Machine-learning estimates, not calculations

| Crystal | Symmetry | Case | Functional | Result |
|---|---|---|---|---|
| anatase TiO2 | - | Sc on Ti's site next to a vacancy of Ti | ML-predicted HSE06 | fixed-charge binding energy (q = -5) -0.28 eV |
| HfSiO4 | I41/amd | complex of substitutional boron on the hafnium sublattice and magnesium in place of one hafnium atom | ML-estimated HSE06 | charge-neutral pair binding energy 1.36 eV |
| 3C-GaP | - | Cl_i interstitial beside Zr on the Ga site | surrogate HSE06 | energy gain upon Zr_Ga(+1) + Cl_i(+1) → Zr_Ga–Cl_i(+2) 0.14 eV |
| o-HfO2 | Pca21 | Y_Hf-Co_i pair | ML-estimated HSE06 | fixed-charge binding energy (q = +1) 0.52 eV |
| β-Ga2O3 | - | P_O-Fe_i pair | estimated HSE06 | binding energy of the -1 complex 0.39 eV |
| quartz (SiO2) | P3221 | Te-on-O substitution as a nearest neighbour of the H_i defect | ML-HSE06 | binding energy (positive if they attract) (Te_O(0) + H_i(+1) → Te_O–H_i(+1)) 0.86 eV |
| silicon | - | Au in place of one Si atom paired with Pd at a Si site | estimated HSE06 | binding energy of the pair in charge state +1 1.48 eV |
| zinc-blende AlAs | - | complex of Na on the Al site and a Fe atom at an interstitial site | ML-predicted HSE06 | binding energy (positive if they attract) (between neutral defects) 1.95 eV |